{"formula": "Ni30OTe24S5", "sg": "P1, #1", "xc": "ML-HSEsol", "predicted band gap [eV]": 0.00}
{"formula": "Cu3MoO6", "sg": "Pa-3, #205", "xc": "ML-hybrid DFT (HSE06)", "predicted band gap [eV]": 3.17}
{"formula": "Si2SnBN5", "sg": "Fd-3m", "xc": "ML-hybrid DFT (HSE06)", "predicted band gap [eV]": 3.61}
{"formula": "NbMo2N4", "sg": "P-31m, #162", "xc": "ML-hybrid DFT (HSE06)", "predicted band gap [eV]": 0.00}
{"formula": "Co2N2O7·2H2O", "sg": "P21/c, #14", "xc": "ML-hybrid DFT (HSE06)", "predicted band gap [eV]": 4.20}
{"formula": "Ba3W2O9", "sg": "R-3m, #166", "xc": "ML-hybrid DFT (HSE06)", "predicted band gap [eV]": 4.68}
{"formula": "BeIn2SiO6", "sg": "C2, #5", "xc": "ML-hybrid DFT (HSE06)", "predicted band gap [eV]": 4.03}
{"formula": "UHSeS", "sg": "R3m, #160", "xc": "ML-hybrid DFT (HSE06)", "predicted band gap [eV]": 1.76}
{"formula": "CsNbWO5F2", "sg": "R3m, #160", "xc": "ML-hybrid DFT (HSE06)", "predicted band gap [eV]": 4.24}
{"formula": "Sn6Bi3P", "sg": "F-43m, #216", "xc": "ML-hybrid DFT (HSE06)", "predicted band gap [eV]": 0.00}
{"formula": "FrLiPbS2", "sg": "P1, #1", "xc": "ML-hybrid DFT (HSE06)", "predicted band gap [eV]": 2.61}
{"formula": "(GeH6Cs3)(Ge3H2O5Cs5)·H2O", "sg": "P-1, #2", "xc": "ML-hybrid DFT (HSE06)", "predicted band gap [eV]": 3.84}